A fitted model's guesses for materials that may not exist (not first-principles results).

With ML-hybrid DFT (HSE06), we obtain for S12H36Br2P4Np (space group I-42m) an electron effective mass of 28 m_e.
Calculations on a lanthanum monovacancy in LaYSe3 (space group Pmmn) (at the allowed chemical potentials that minimize its formation energy) with ML-r2SCAN+rVV10 with HSE06 band edges (remark: further charges may be stable) yield a formation energy with Fermi level in mid gap of 1.9 eV.